Formula & Method & Remark & Result \\
\hline
GaN channel with an a-Lu$_{0.9}$Hf$_{0.1}$O$_{1.55}$ dielectric & ML-r2SCAN with hybrid band edges & a learned potential made the glass; this method failed a lab check & conduction-band edge of Lu$_{0.9}$Hf$_{0.1}$O$_{1.55}$ above that of GaN 1.38 eV \\
GaP channel with an a-Si$_{0.7}$Sc$_{0.3}$O$_{1.85}$ dielectric & ML-r2SCAN with hybrid band edges & a learned potential made the glass; this method failed a lab check & conduction-band edge of Si$_{0.7}$Sc$_{0.3}$O$_{1.85}$ above that of GaP 2.75 eV \\
1L MoS$_{2}$ channel with an a-Zr$_{0.9}$Sr$_{0.1}$O$_{1.9}$ dielectric & ML-r2SCAN with hybrid band edges & a learned potential made the glass; this method failed a lab check & conduction-band edge of Zr$_{0.9}$Sr$_{0.1}$O$_{1.9}$ above that of MoS$_{2}$ 2.34 eV \\
InP channel with an a-La$_{0.7}$Si$_{0.3}$O$_{1.65}$ dielectric & ML-r2SCAN with hybrid band edges & a learned potential made the glass; this method failed a lab check & conduction-band edge of La$_{0.7}$Si$_{0.3}$O$_{1.65}$ above that of InP 3.01 eV \\